A machine-learned model estimated all of the following values to approximate the stated functional; they are not calculations or measurements. Some random noise has been added.

In the ML-predicted r2SCAN+rVV10 description of the W(110)/Sr-ended SrVO3(001) (cubic perovskite structure) boundary decorated with 4.6e14 atoms/cm² of N (remark: this method has passed no lab check, and failed one on pairs that react), the relaxed separation energy per unit area is 1.14 J/m².
For a layer of Ag(111) on a substrate of ZrO2-ended BaZrO3(001) (cubic perovskite structure) with O at a dose of 7.4e14 cm^-2 sandwiched between them (remark: not checked against measurements), the ML-predicted r2SCAN work of separation (relaxed, with the impurity staying on whichever surface gives the lower energy) is about 1.2 J/m2.
The relaxed interfacial work of separation for the Pd(001)/HfO2(210) (polar orthorhombic hafnia structure) interface with 14.0 atoms/nm² of H (remark: not checked against measurements), according to ML-predicted r2SCAN, is about 0.5 J/m2.
Next is a layer of Cu3Au(111) on a substrate of MgO(001) (rock salt structure) with H impurities at 1.4e15 cm⁻² sandwiched between them (remark: this method failed a lab check: a work of adhesion's change between two substrates), where ML-predicted r2SCAN+rVV10 puts the work of adhesion (energy per area to part the interface into relaxed surfaces, leaving the impurity where the energy is lower) at 0.5 J/m2.
Within ML-predicted r2SCAN+rVV10, the relaxed interfacial work of separation for a film of Bi(0001) on MnP-type NiSi(210) with S at a coverage of 1.88 ML at the interface (remark: this method has passed no lab check, and failed one on pairs that react) comes to 0.6 J/m².
The ML-predicted r2SCAN data give the relaxed interfacial work of separation for a film of Ag(001) on quartz-type SiO2(0001) with 11.7 C atoms per square nanometre at the interface (remark: not checked against measurements) as 0.1 J/m2.
For reference, the ML-predicted r2SCAN interfacial work of separation (both surfaces relaxed, impurity retained by the one that binds it more strongly) for HfO2(001) (tetragonal zirconia structure) coated with Rh(001), with B impurities at 7.9e14 cm⁻² at the boundary (remark: not checked against measurements) is 1.0 J/m2.
Our ML-predicted r2SCAN+rVV10 estimate of the relaxed work of separation (impurity left on the energetically preferred surface) for Cu(111) on corundum-type In2O3(0001) with Cr at 7.6 atoms per nm² between them (remark: this method failed a lab check: a work of adhesion's change between two substrates) is 2.7 J/m2.
For the Sn(100)/spinel-type ZnAl2O4(001) interface after the addition of 13.8 atoms/nm² of B (remark: this method failed a lab check: a work of adhesion's change between two substrates), the ML-predicted r2SCAN+rVV10 relaxed work of separation (impurity left on the energetically preferred surface) is 1.0 J/m2.
In ML-predicted r2SCAN+rVV10, the relaxed separation work associated with Cu(001) in contact with W2C(111) (ζ-Fe2N structure) across an interface containing H at an areal density of 8.2 nm^-2 (remark: this method has passed no lab check, and failed one on pairs that react) is about 2.9 J/m².
If you need the relaxed work of adhesion for HfO2(110) (polar orthorhombic hafnia structure) coated with Pd(111), with 6.8 P atoms per square nanometre at the boundary (remark: this method failed a lab check: a work of adhesion's change between two substrates), ML-predicted r2SCAN+rVV10 gives about 1.1 J/m².
Estimated relaxed work of adhesion for Au(001) in contact with rock salt-type MgO(001) across an interface containing 3.8 atoms/nm² of Al (remark: not checked against measurements) (ML-predicted r2SCAN): 0.51 J/m².
